Machine-learning estimates, not calculations

Calculations on Y_Sn–V_Sn pair carrying total charge -5 in SnO2 (P42/mnm) (rutile) with estimated r2SCAN yield a rate-limiting migration barrier of 2.74 eV. Calculations on the nearest-neighbour configuration of Mg substituting for C and Sc substituting for Si in 4H-SiC (P63mc) with ML-predicted HSE06 (remark: shallow levels aren't counted) yield a transition level above valence band (+2/+1) of 0.52 eV. With ML-predicted HSE06, we obtain for B on Zr's site next to Ca on Zr's site in monoclinic ZrO2 a binding energy (Fermi level at mid-gap) of 0.22 eV. Calculations on Co-site Si with an adjacent Co vacancy in Co (hcp) with ML-estimated r2SCAN yield a rate-limiting migration barrier of 0.8 eV.